Estimates for ideal, clean interfaces

Within estimated r2SCAN+rVV10, a L12 Ni3Si(100)/cubic ScB12(100) junction is found to have a work of separation W_sep of 4.73 J/m².